Ba2(SeO4)(OH)2 (space group #15) was studied in ML-DFT-r2SCAN, where its distance to the next valence band equals 0.004 eV.
Within ML-DFT-r2SCAN, ErOF (space group Pnma) is found to have a distance to the next valence band of 0.008 eV.
RbTlF2 (space group P-3) was studied in ML-DFT-r2SCAN, where its distance to the next valence band equals 0.377 eV.
Within ML-r²SCAN+rVV10, C9H16O3 (space group #4) is found to have a distance to the next valence band of 0.001 eV.
Cs3Na2Li4Y3Cl18 (space group #146) was studied in ML-DFT-r2SCAN, where its distance to the next valence band equals 0.000 eV.
Ba6Y2Ge4O17 (space group #194) was studied in ML-DFT-r2SCAN, where its distance to the next valence band equals 0.000 eV.
CsS2IF8 (space group #12) was studied in ML-DFT-r2SCAN, where its distance to the next valence band equals 0.737 eV.
Within ML-r²SCAN+rVV10, KBeRbTe (space group F-43m) is found to have a distance to the next valence band of 0.423 eV.
CaZnCdPbI8 (space group P-1) was studied in ML-r²SCAN+rVV10, where its distance to the next valence band equals 0.052 eV.
In4CdI4 (space group #146) was studied in ML-r²SCAN+rVV10, where its distance to the next valence band equals 0.433 eV.
BiLuIn2S6 (space group #11) was studied in ML-r²SCAN+rVV10, where its distance to the next valence band equals 0.031 eV.
Fr2PoBr6 (space group #165) was studied in ML-r²SCAN+rVV10, where its distance to the next valence band equals 0.156 eV.
Lu2InBiTe6 (space group #63) was studied in ML-DFT-r2SCAN, where its distance to the next valence band equals 0.043 eV.
RaBa2S3 (space group P-3m1) was studied in ML-r²SCAN+rVV10, where its distance to the next valence band equals 0.002 eV.
Within ML-DFT-r2SCAN, Ba2LaPaO6 (space group Fm-3m) is found to have a distance to the next valence band of 0.004 eV.
Within ML-DFT-r2SCAN, LaPt2NpO8 (space group P2/m) is found to have a distance to the next valence band of 0.338 eV.
RbLiTmF5 (space group #82) was studied in ML-DFT-r2SCAN, where its distance to the next valence band equals 0.004 eV.
Rb2CaCeTe4 (space group P2/m) was studied in ML-r²SCAN+rVV10, where its distance to the next valence band equals 0.037 eV.
Within ML-r²SCAN+rVV10, C20H14ClVO4 (space group #14) is found to have a distance to the next valence band of 0.000 eV.
Within ML-r²SCAN+rVV10, FrGa3SeS (space group #156) is found to have a distance to the next valence band of 0.861 eV.
CrAg4TeSeSO5 (space group #198) was studied in ML-DFT-r2SCAN, where its distance to the next valence band equals 0.001 eV.
Ba3Zr2O7 (space group #139) was studied in ML-r²SCAN+rVV10, where its distance to the next valence band equals 0.001 eV.
Within ML-DFT-r2SCAN, CdMgSi2As4 (space group I-4) is found to have a distance to the next valence band of 0.150 eV.
Within ML-r²SCAN+rVV10, Rb4H3Cl (space group Cmmm) is found to have a distance to the next valence band of 0.044 eV.
Na2SnPoTe4O4 (space group #38) was studied in ML-r²SCAN+rVV10, where its distance to the next valence band equals 0.501 eV.
Cu2SnSbSeS3 (space group #8) was studied in ML-DFT-r2SCAN, where its distance to the next valence band equals 0.162 eV.
AlGa2Ag3Sn3Te9 (space group #1) was studied in ML-r²SCAN+rVV10, where its distance to the next valence band equals 0.204 eV.
Within ML-DFT-r2SCAN, weberite-type Sm3TaO7 (space group #63) is found to have a distance to the next valence band of 0.022 eV.
Within ML-r²SCAN+rVV10, Re2Sb4O13 (space group #2) is found to have a distance to the next valence band of 0.024 eV.
Within ML-r²SCAN+rVV10, Al3AsS3 (space group #8) is found to have a distance to the next valence band of 0.738 eV.
Within ML-r²SCAN+rVV10, C15Ga18N2O (space group #2) is found to have a distance to the next valence band of 0.034 eV.
Within ML-r²SCAN+rVV10, Mg3SbTe (space group #64) is found to have a distance to the next valence band of 0.147 eV.